Estimated by a model fitted to DFT

formula & theory & remark & work of separation [J/m²] \\
\hline
CuAu3(110)/lanthanum monosulfide (100) stack & surrogate r2SCAN+rVV10 & - & 1.97 \\
HoRh(110)/silver metasilicate (001) stack & surrogate r2SCAN+rVV10 & this method failed a lab check: work of separation & 3 \\
Pm-3m LaPb3(110) on P63/mmc TaS2(0001) & surrogate r2SCAN+rVV10 & - & 1.43 \\
niobium-germanium(110)/VNi3(001) stack & surrogate r2SCAN+rVV10 & - & 4.49 \\
Fm-3m Ag(100) on Pca21 PtGeSe(100) & surrogate r2SCAN+rVV10 & this method failed a lab check: work of separation & 1.61 \\
yttrium(0001)/Ti-terminated pentatitanium trisilicide (10−11) interface & surrogate r2SCAN+rVV10 & this method has passed no lab check, and failed one on pairs that react & 2.84 \\
magnesium hydride (110)/potassium chloride (100) stack & surrogate r2SCAN+rVV10 & - & 0.25 \\
lead(111)/Ti-terminated lead titanate (100) interface & surrogate r2SCAN+rVV10 & this method failed a lab check: a work of adhesion's change between two substrates & 0.5 \\
platinum(100)/ruthenium aluminide (100) stack & surrogate r2SCAN+rVV10 & - & 4.83 \\
platinum(111)/praseodymium oxychloride (001) stack & surrogate r2SCAN+rVV10 & this method failed a lab check: work of separation & 0.64 \\
Nb3B4(001)/tantalum oxynitride (11-1) stack & surrogate r2SCAN+rVV10 & this method failed a lab check: work of separation & 3.15 \\
CaAg(010)/MnPd(001) stack & surrogate r2SCAN+rVV10 & - & 1.99 \\
iridium(001)/Ga-terminated Ti2GaC(0001) interface & surrogate r2SCAN+rVV10 & this method has passed no lab check, and failed one on pairs that react & 5.09 \\
vanadium monoboride (001)/SrPd2(100) stack & surrogate r2SCAN+rVV10 & - & 3.06 \\
Pm-3m VTc(100) on Fdd2 Sr3As4(110) & surrogate r2SCAN+rVV10 & this method failed a lab check: work of separation & 3.42 \\
barium molybdate (112)/potassium triselenide (010) stack & surrogate r2SCAN+rVV10 & - & 0.45 \\
R3m NiS(11-20) on P63/mmc Be(0001) & surrogate r2SCAN+rVV10 & - & 1.89 \\
NbRh3(100)/Pd4Se(100) stack & surrogate r2SCAN+rVV10 & - & 5.11 \\
Im-3m Ta(100) on R-3 ScCl3(0001) & surrogate r2SCAN+rVV10 & this method failed a lab check: work of separation & 0.71 \\
beryllium(0001)/rhenium diboride (10−10) interface & surrogate r2SCAN+rVV10 & this method has passed no lab check, and failed one on pairs that react & 4.41 \\
RuAl2(001)/KHoS2(10-14) stack & surrogate r2SCAN+rVV10 & - & 1.08 \\
CuZn(110)/Sr-terminated strontium stannate (010) interface & surrogate r2SCAN+rVV10 & this method failed a lab check: a work of adhesion's change between two substrates & 0.8 \\
calcium sulfide (100)/thallium bismuth sulfide (10-11) stack & surrogate r2SCAN+rVV10 & - & 0.41 \\
palladium(111)/barium oxide (100) stack & surrogate r2SCAN+rVV10 & this method failed a lab check: work of separation & 1.08 \\